At the ML-DFT (r2SCAN) level, La3Ti2N4 (space group Imma) shows an αs (opaque sample) of 54.2 %. According to ML-r2SCAN+rVV10, Bi4PtTeSe2 (space group P2/m, monoclinic) has an αs (opaque sample) of 37.5 %.